ML-r²SCAN gives intermetallic Ba2Ag2Sn3 in Cmmm, orthorhombic a formation energy per atom including spin-orbit coupling of -0.46 eV/atom. ML-r²SCAN predicts that CoTiNbO6 (cobalt titanium niobium oxide) in P-31c, trigonal has an effective electron mass in the c direction of 2.03 m0.